Sr2Cs2ThTe5 (space group C2/m) by ML-r2SCAN+rVV10 → average lattice thermal conductivity κL at 300 K without isotope scattering (Boltzmann transport equation, r2SCAN) 1.2 W m⁻¹ K⁻¹
Li2Cd3SiTe3S3 (space group P1), temperature: 300 by ML-r2SCAN → average lattice thermal conductivity κL at 300 K without isotope scattering (Boltzmann transport equation, r2SCAN) 2.4 W m⁻¹ K⁻¹